Estimated by a model fitted to DFT

Crystal & Symmetry & System & Theory & Remark & Result \\
\hline
rutile SnO2 & P42/mnm & Hf on Sn's site next to interstitial Li & estimated HSE06 & - & pair binding energy (Hf(Sn)⁰ + Liᵢ⁺¹ → (Hf(Sn)-Liᵢ)⁺¹, isolated defects minus complex) 0.1 eV \\
MgO & - & Re–vacancy complex (ReMg–VO) & ML-HSE06 & - & pair binding energy (neutral defects, isolated defects minus complex) 0.87 eV \\
zinc-blende SiGe & - & K–C complex (K(Si)–Cᵢ), ordered arrangement of the alloy atoms & ML-predicted HSE06 & - & pair binding energy (K(Si)⁰ + Cᵢ⁰ → (K(Si)-Cᵢ)⁰, isolated defects minus complex) 1.2 eV \\
θ-Al₂O₃ & #12 & P–S complex (PO–SO) & ML-estimated HSE06 & shallow levels aren't counted & (0/-1) CTL above the VBM 3.37 eV \\